Crystal  Space group  System  Functional  Remark  (+/0) thermodynamic transition level above the valence band edge [eV]
Be2C  No. 225  Ni_C  ML-DFT-HSE06  further charges may be stable  0.50
alpha-Ge3N4  -  C_N  ML-r2SCAN with HSE06 band edges  further charges may be stable  1.39
YCaAlSe4  No. 74  N_Se  ML-r2SCAN+rVV10 with HSE06 band edges  further charges may be stable  0.34
Ca4Al6O13  I-43m  Si on Al's site  ML-DFT-HSE06  further charges may be stable  5.59
Ba2GaGeN  No. 11  H_i  ML-r2SCAN+rVV10 with HSE06 band edges  further charges may be stable  0.33
AgCu2SbS4  No. 121  Sr_Ag  ML-r2SCAN with HSE06 band edges  further charges may be stable  0.74
SrTeSe2  Pm  interstitial H  ML-r2SCAN+rVV10 with HSE06 band edges  further charges may be stable  0.92
MgZrCdO4  C2/c  Fe on Zr's site  ML-DFT-HSE06  further charges may be stable  0.68
SrSO4  No. 63  O_i  ML-DD-RSH-CAM  further charges may be stable  3.01
In2O(PO4)  No. 2  I_O  ML-r2SCAN with HSE06 band edges  further charges may be stable  2.95
Mo3Se2S4  P-6m2  As on S's site  ML-r2SCAN+rVV10 with HSE06 band edges  further charges may be stable  0.01
Mg3SiO5  No. 129  V_Si  ML-r2SCAN with HSE06 band edges  further charges may be stable  1.69
CaAl2O(BO3)2  No. 167  Sm_Ca  ML-r2SCAN with HSE06 band edges  further charges may be stable; 4f levels left out  5.80
SrMgSbF  No. 129  Si_Sr  ML-r2SCAN with HSE06 band edges  further charges may be stable  0.54
BaZr(BO3)2  No. 167  V_O  ML-DD-RSH-CAM  further charges may be stable  5.11
Bi2(SeO3)3  No. 14  H_i  ML-DFT-HSE06  further charges may be stable  2.88
C8H8Cl2CuNO2  No. 2  V_O  ML-DFT-HSE06  further charges may be stable  0.25
Cu2WS4  No. 121  H_i  ML-r2SCAN+rVV10 with HSE06 band edges  further charges may be stable  1.23
Ag10Si4O13  P-1  interstitial H  ML-DD-RSH-CAM  further charges may be stable  2.45
TlV2SbO8  Pnma  interstitial O  ML-r2SCAN with HSE06 band edges  further charges may be stable  1.48
CuSCN  No. 160  O_N  ML-DFT-HSE06  further charges may be stable  0.65
CaLi2Te4  No. 88  Te_i  ML-DFT-HSE06  further charges may be stable  0.49
K6AtCl5  C2/m  Cl vacancy  ML-r2SCAN+rVV10 with HSE06 band edges  further charges may be stable  3.37
Li2O2  No. 12  N_O  ML-DFT-HSE06  further charges may be stable  1.23
ZrGeTe4  No. 36  I_Te  ML-r2SCAN+rVV10 with HSE06 band edges  further charges may be stable  0.72
CuSbS3  No. 148  Sn_Sb  ML-DFT-HSE06  further charges may be stable  0.23
Cs3Ga13As10  No. 131  Zr_Ga  ML-r2SCAN+rVV10 with HSE06 band edges  further charges may be stable  0.52
Bi2Te3  No. 166  Zr_Bi  ML-DFT-HSE06  further charges may be stable  0.80
YBi3S6  No. 11  Bi_i  ML-r2SCAN+rVV10 with HSE06 band edges  further charges may be stable  1.77
Ti2Ni2AlBi  I-42d  W on Bi's site  ML-r2SCAN with HSE06 band edges  further charges may be stable  0.44
Sr3NF3  P21/m  F vacancy  ML-r2SCAN with HSE06 band edges  further charges may be stable  1.55
Pd₂Ir₂S₅  Pna2₁  thulium substitutional on palladium  ML-r2SCAN with HSE06 band edges  further charges may be stable; 4f levels left out  1.18